formula	symmetry	method	highest plasma frequency [eV]
VW2Si4	Immm	ML-r²SCAN	3.92
Pt6Ni3Ba2Y	R-3m, rhombohedral	ML-r²SCAN	3.06
Nd10Mg30Si6Ge9	P-62m	ML-r²SCAN	2.05
LaHfMgAl4GaPd2	I-4m2	ML-r²SCAN	4.09
Cu4InLa3Si	C2/m, monoclinic	ML-r²SCAN	2.96
Ga7Cr14Zn6Mg6	C2/m, monoclinic	ML-r²SCAN	2.54
Sc4Au2Ga5	P2/m	ML-r²SCAN	5.31
CaCu2Ge2	I4/mmm	ML-r²SCAN	6.53
Zn2RuTi	P4/mmm, tetragonal	ML-r²SCAN	4.70
Pa12Bi3Sb	Pmmm	ML-r²SCAN	3.27
RuAu3P3	P1	ML-r²SCAN	3.21
Rh4Mg2Zn2B	I4/mmm, tetragonal	ML-r²SCAN	5.12